{"formula": "Cu(111)/1L-BiOBr junction", "xc": "ML-r2SCAN+rVV10", "unrelaxed work of separation [J/m²]": 0.43}